Machine-learning estimates, not calculations

Compound  Symmetry  System  Method  Result
polar orthorhombic HfO2  -  complex of substitutional Lu on the Hf sublattice and an Y atom occupying a Hf site  surrogate HSE06  binding energy (positive if they attract) (Lu_Hf(+1) + Y_Hf(+1) → Lu_Hf–Y_Hf(+2)) 0.7 eV
bulk 2H-WSe2  -  nearest-neighbour pair of B at a site normally held by W and Re on the W sublattice  surrogate HSE06  binding energy with the Fermi level at the valence band's top 0.21 eV
4H-SiC  -  In on C's site next to interstitial Fe  ML-HSE06  pair binding energy at total charge +1 0.99 eV
alpha-quartz SiO2  -  Mg on Si's site next to Sc on Si's site  ML-HSE06  stabilization energy of the pair in Mg_Si(-1) + Sc_Si(-1) → Mg_Si–Sc_Si(-2) -0.18 eV
monoclinic ZrO2  P21/c  La on Zr's site next to Zn on Zr's site  surrogate HSE06  binding energy of the pair in charge state -1 1.24 eV
zinc-blende GaAs  -  complex of one Ni atom in an interstitial position and substitutional B on the Ga site at nearest-neighbour separation  ML-HSE06  association energy for B_Ga(0) + Ni_i(0) → B_Ga–Ni_i(0) 0.17 eV
alpha-Al2O3  -  complex of boron in place of one aluminum atom and a titanium atom occupying an aluminum site  ML-predicted HSE06  binding energy for B_Al(-1) + Ti_Al(-1) → B_Al–Ti_Al(-2) 0.65 eV
zinc-blende ZnTe  -  S on the Te sublattice in the first coordination shell of Ga substituting for Zn  ML-HSE06  energy lowering upon pairing, Ga_Zn(-1) + S_Te(0) → Ga_Zn–S_Te(-1) 0.38 eV
wurtzite ZnO  -  1NN complex of a single Cu atom replacing Zn with a single Mo atom replacing Zn  ML-predicted HSE06  binding energy, neutral complex from neutral partners 0.57 eV
rhombohedral LaAlO3  -  Be_La substitutional defect with a vacancy left by a missing La atom as its nearest neighbour  ML-HSE06  complex binding energy for total charge +1 1.3 eV
zinc-blende CdTe  F-43m  Ti on the Cd sublattice immediately neighbouring substitutional Fe on the Cd site  ML-predicted HSE06  binding energy of the pair in charge state +2 0.11 eV
cubic diamond (C)  -  K interstitial next to Ge substituting for C  ML-HSE06  binding energy in the neutral charge state -0.18 eV
rutile SnO2  P42/mnm  substitutional P on the Sn sublattice paired with Ta replacing a Sn atom  ML-predicted HSE06  binding energy (positive if they attract) (between neutral defects) -0.06 eV
cubic Sc2O3  -  Cd on Sc's site next to Li on Sc's site  ML-predicted HSE06  complex binding energy with E_F at mid-gap -0.39 eV
β-Si3N4  -  Zr substituting for Si in the first coordination shell of substitutional Se on the N site  ML-HSE06  complex binding energy for total charge -2 0.65 eV
crystalline InGaZnO4, with Ga and Zn ordered in rows  -  complex of silicon at an indium site and an O_i interstitial  ML-predicted HSE06  reaction energy gain for Si_In(+1) + O_i(-2) → Si_In–O_i(-1) 1.29 eV
zinc-blende SiGe  -  S on Ge's site next to a vacancy of Ge, an ordered alloy  ML-estimated HSE06  neutral complex dissociation energy 2.02 eV